Estimates for ideal, clean interfaces

formula; theory; remark; work of separation W_sep [J/m²]
Pm-3n Mo3Si(110) on P213 PtAl(110); ML-r²SCAN+rVV10; -; 4.8
hexagonal NiAs(10-10) deposited on orthorhombic Rh2O3(100); ML-r²SCAN+rVV10; this method failed a lab check: work of separation; 1.93
orthorhombic Y3Ge5(010) deposited on tetragonal Hf2Si(101); ML-r²SCAN+rVV10; -; 2.82
P4/mmm NbIr(100) on P63/mmc Zn(10-10); ML-r²SCAN+rVV10; -; 3.72
tetragonal NbAs(001) deposited on cubic Fe4N(100); ML-r²SCAN+rVV10; -; 4.64
rhombohedral CaPtF6(01-12) deposited on tetragonal AgGaTe2(101); ML-r²SCAN+rVV10; -; 0.4
tetragonal CuMnAs(100) deposited on tetragonal CuGaS2(101); ML-r²SCAN+rVV10; this method failed a lab check: work of separation; 1.13
hexagonal Hf2S(0001) deposited on rhombohedral TeO3(10-11); ML-r²SCAN+rVV10; this method failed a lab check: work of separation; 8.71
Cmcm CrB(010) on Fd-3m MgAl2O4(100); ML-r²SCAN+rVV10; this method failed a lab check: work of separation; 2.48
cubic SrPd2(100) deposited on cubic CuAu3(110); ML-r²SCAN+rVV10; -; 2.8
orthorhombic SnS(100) deposited on trigonal La2O3(01-11); ML-r²SCAN+rVV10; -; 0.56
cubic Ag(100) deposited on cubic SrPd2(110); ML-r²SCAN+rVV10; -; 2.04